SrRu₂Ga₂C (strontium ruthenium gallium carbide) in P4/mmm by ML-DFT-r2SCAN → luminous transmittance of a 10 nm thick film 29.7 %